Machine-learning estimates, not calculations

[surrogate r2SCAN+rVV10] Fm-3m TaC(100) on Cmc21 MoP2(010): interfacial work of separation = 1.44 J/m²
[surrogate r2SCAN+rVV10] film of ZnAl2Se4(100) on BaI2(100): interfacial work of separation = 0.67 J/m²
[surrogate r2SCAN+rVV10] Fm-3m LaH2(110) on Fm-3m LuN(100) (remark: this method failed a lab check: work of separation): interfacial work of separation = 1.07 J/m²
[surrogate r2SCAN+rVV10] film of Pt(111) on HgF2(111) (remark: this method failed a lab check: work of separation): interfacial work of separation = 1.37 J/m²
[surrogate r2SCAN+rVV10] film of Sc3InN(100) on BAsO4(100) (remark: this method failed a lab check: work of separation): interfacial work of separation = 3.53 J/m²
[surrogate r2SCAN+rVV10] film of TbTe(100) on IrSi(101): interfacial work of separation = 1.81 J/m²
[surrogate r2SCAN+rVV10] film of Mg2V2O7(001) on Bi2O2Te(103): interfacial work of separation = 0.7 J/m²
[surrogate r2SCAN+rVV10] film of Na2Se(110) on CuAlSe2(110): interfacial work of separation = 0.59 J/m²
[surrogate r2SCAN+rVV10] R-3m Sb2Te3(0001) on P-3c1 Mg4Nb2O9(0001): interfacial work of separation = 0.42 J/m²
[surrogate r2SCAN+rVV10] P-3m1 Ta2C(10-10) on P-3m1 CaZn2P2(10-11) (remark: this method failed a lab check: work of separation): interfacial work of separation = 2.77 J/m²
[surrogate r2SCAN+rVV10] film of ZrC(100) on Nb3Si2(110): interfacial work of separation = 3.52 J/m²
[surrogate r2SCAN+rVV10] NiAl(110)/MnP-type PtSi(111) interface (remark: this method has passed no lab check, and failed one on pairs that react): interfacial work of separation = 2.84 J/m²